Surrogate-model predictions for materials that may not exist (not simulated directly)

trigonal Mo1 Sc3 Zn2 (P-3m1) by ML-r²SCAN => room-temperature resistivity 50 uOhm cm
triclinic Cs1 Se2 Sn1 Te1 (P-1) by ML-r²SCAN+rVV10 => electron band mass 0.52 m_e
monoclinic H2 O8 Te2 Zn1 (P2_1/c) by ML-r²SCAN => mh 5.0 m_e
monoclinic Ba2 In3 Pt2 (C2/m) by ML-r²SCAN => predicted VBM–CBM gap 0.00 eV
In0.75Ga0.25As0.25P0.75/Cd0.125Mg0.875S0.9375Se0.0625 heterojunction, pseudomorphic on GaP0.25Sb0.75(110) by ML-HSE06+SOC (remark: this method failed a lab check) => barrier height for electrons going from In0.75Ga0.25As0.25P0.75 to Cd0.125Mg0.875S0.9375Se0.0625 0.74 eV
Zr8Ta3In2N9 (Pc), (11-1) surface by ML-r²SCAN => energy of sulfur adsorption with the regularized-restored SCAN (r²SCAN) functional -2.83 eV
tetragonal H8 Mg1 Os1 (I-4), at 300 K by ML-r²SCAN => kL (no isotope scattering) 2.88 W m⁻¹ K⁻¹
TiNbFeNiAs2 (P21/m), (101) surface by ML-r²SCAN => surface formation energy 1.70 J/m2
tetragonal Au1 In2 Ti1 (P4/mmm) by ML-r²SCAN => shear elastic modulus 43.5 GPa
amorphous SiO2/HfO2 with an oxide layer of 75% Rb and 25% Nd by ML-r²SCAN (remark: a learned potential made the glass; this method failed a lab check; the HfO2 is largely crystalline) => ΔVth -1.771 V
Mg3Sn2O7 (Cmc21), (110) surface, from the bulk band edges by ML-r²SCAN => IP 7.39 eV
tetragonal C18H12CuS12 (P4/mmm) by ML-r²SCAN+rVV10 => predicted VBM–CBM gap 0.00 eV
cubic Ag1 Gd2 Tl1 (Fm-3m) by ML-r²SCAN => K0 64 GPa
cubic Ge1 Rh1 Ta1 (F-43m) by ML-HSE => predicted VBM–CBM gap 1.54 eV
monoclinic Br3 O1 V2 (P2_1/m) by ML-r²SCAN+U and HSE06 => static relative permittivity 6.42
monolayer HfSe2 on Pd(110) by ML-r²SCAN+rVV10 => unrelaxed work of adhesion 1.41 J/m2
(112) orthorhombic Mg2 Sr1 Zn3 surface (Cmcm) by ML-r²SCAN => surface formation energy 0.80 J/m2
orthorhombic Cs1 Nd12 Te14 (Pmm2) by ML-r²SCAN+rVV10 => Drude plasma energy ħΩ_p 2.73 eV
monoclinic Cr8 Nb2 Sc3 Ti2 W2 (Cm) by ML-r²SCAN => enthalpy of formation 0.14 eV per atom
amorphous Fe0.67Ta0.15B0.14C0.04 by ML-r²SCAN (remark: a learned potential made the glass; the modulus is about 15% above a fully relaxed glass's) => Young's modulus E 168 GPa
niobium (110) [Im-3m]/copper antimony disulfide (001) [Pnma] interface by ML-r²SCAN+rVV10 with HSE06 band edges (remark: this method failed a lab check) => n-type Schottky barrier height 0.68 eV
Nb3Sb gate on silica by ML-r²SCAN (remark: a learned potential made the glass) => unrelaxed W_sep 0.48 J/m2
MgS0.9375Te0.0625/AlP0.9375Sb0.0625 on GaAs(001) by ML-HSE06+SOC (remark: this method failed a lab check) => barrier height for electrons going from MgS0.9375Te0.0625 to AlP0.9375Sb0.0625 -0.59 eV
ZrGeTe4 (Cmc21), Sn on Te's site, in the growth that favours it most by ML-r²SCAN+rVV10 with HSE06 band edges (remark: further charges may be stable) => defect formation energy E^f for a mid-gap Fermi level 1.42 eV
monoclinic Ag2 As1 Au2 O12 P1 Sc4 (P2/m) by ML-r²SCAN+rVV10 => enthalpy of formation -2.30 eV per atom
(21-30) hexagonal Ag1 Cu2 Ge1 surface (P6_3/mmc) by ML-r²SCAN => NH3 adsorption energy using the regularized-restored SCAN (r²SCAN) functional -0.66 eV
trigonal Pt2 Sc1 Sr1 Zn2 (P-3m1) by ML-r²SCAN => Drude plasma energy ħΩ_p 4.64 eV
hexagonal copper (P6_3/mmc), Pd in dilute solid solution by ML-r²SCAN => E_sol relative to the pure solute element -0.35 eV
amorphous As84Sc16 oxide by an ML model of a learned potential => volumetric mass density 3.54 g/cm^3
bismuth indate/strontium stannate heterojunction, pseudomorphic on KTaO3(001) by an ML model of a dielectric-dependent hybrid+SOC (remark: this method failed a lab check) => barrier height for holes going from BiInO3 to SrSnO3 1.51 eV
monoclinic B1 Li3 O6 P2 S2 (Cm), Zn at the Li position (Zn_Li) by ML-HSE (remark: further charges may be stable) => E(+1/0) - E_VBM 4.11 eV
monoclinic F8 Ra1 Sb2 (C2/m) by ML-r²SCAN and r²SCAN+rVV10 => clamped-ion dielectric permittivity ε(∞) 2.78